Machine-learning estimates, not calculations

Q: What does ML-HSE give for Bi on Ge's site next to interstitial Be in diamond-cubic Ge (Fd-3m)?
A: The binding energy for Bi_Ge (q = +1) + Be_i (q = 0) -> (Bi_Ge-Be_i) (q = +1) (positive means attraction) is 0.44 eV.

Q: What does estimated HSE give for a pair made of niobium replacing aluminum and a vacant arsenic site in AlAs?
A: The binding energy for Nb_Al (q = 0) + Va_As (q = 0) -> (Nb_Al-Va_As) (q = 0) (positive means attraction) is 1.51 eV.

Q: What does surrogate HSE give for Sc on Al's site next to interstitial O in wurtzite AlN (P63mc)?
A: The binding energy for Fermi level in the middle of the gap (positive means attraction) is 0.52 eV.

Q: What does ML-estimated HSE give for a pair made of interstitial nitrogen and a native oxygen interstitial in monoclinic ZrO2?
A: The binding energy for N_i (q = +2) + O_i (q = +1) -> (N_i-O_i) (q = +3) (positive means attraction) is 0.84 eV.

Task: estimate the ML-estimated HSE result for a pair made of iron replacing boron and strontium replacing boron in h-BN (P63/mmc).
Answer: binding energy for Fe_B (q = 0) + Sr_B (q = +1) -> (Fe_B-Sr_B) (q = +1) (positive means attraction) 1.33 eV

Task: estimate the estimated HSE result for a pair made of carbon replacing oxygen and a native oxygen interstitial in alpha-Al2O3.
Answer: binding energy for C_O (q = 0) + O_i (q = 0) -> (C_O-O_i) (q = 0) (positive means attraction) 3.3 eV

Q: What does estimated HSE give for N on Ga's site next to P on N's site in wurtzite GaN (P63mc)?
A: The binding energy for N_Ga (q = +1) + P_N (q = 0) -> (N_Ga-P_N) (q = +1) (positive means attraction) is 1.87 eV.

Q: What does ML-estimated HSE give for Ta on Hf's site next to interstitial Na in monoclinic HfO2 (P21/c)?
A: The binding energy for Ta_Hf (q = -1) + Na_i (q = +1) -> (Ta_Hf-Na_i) (q = 0) (positive means attraction) is 0.56 eV.

Task: estimate the ML-estimated HSE result for interstitial Cl next to interstitial Li in Si2N2O (Cmc21).
Answer: binding energy for neutral pair from neutral constituents (positive means attraction) 4.57 eV

Q: What does estimated HSE give for a pair made of gallium replacing tin and lanthanum replacing tin in rutile SnO2?
A: The binding energy for neutral pair from neutral constituents (positive means attraction) is 1.12 eV.

Q: What does estimated HSE give for a pair made of lutetium replacing indium and tantalum replacing indium in CuAu-I ordered InGaAs2 (P-4m2) (atomically ordered alloy)?
A: The binding energy for Lu_In (q = 0) + Ta_In (q = +2) -> (Lu_In-Ta_In) (q = +2) (positive means attraction) is -0.01 eV.

Q: What does ML-HSE give for Be on La's site next to Mg on Al's site in rhombohedral LaAlO3 (R-3c)?
A: The binding energy for Fermi level at the valence band maximum (positive means attraction) is 0.71 eV.

Task: estimate the ML-HSE result for a pair made of phosphorus replacing carbon and interstitial hydrogen in zinc-blende SiC.
Answer: binding energy for neutral pair from neutral constituents (positive means attraction) 1.81 eV

Q: What does estimated HSE give for a pair made of a vacant oxygen site and interstitial copper in ceria (CeO2)?
A: The binding energy for Va_O (q = +2) + Cu_i (q = +1) -> (Va_O-Cu_i) (q = +3) (positive means attraction) is 0.31 eV.

Q: What does ML-predicted HSE give for a pair made of interstitial chromium and interstitial sodium in α-quartz SiO2 (P3221)?
A: The binding energy for Cr_i (q = -1) + Na_i (q = +1) -> (Cr_i-Na_i) (q = 0) (positive means attraction) is 1.9 eV.

Q: What does ML-estimated HSE give for a pair made of magnesium replacing molybdenum and nitrogen replacing sulfur in 2H-MoS2 (P63/mmc)?
A: The binding energy for Fermi level in the middle of the gap (positive means attraction) is 0.13 eV.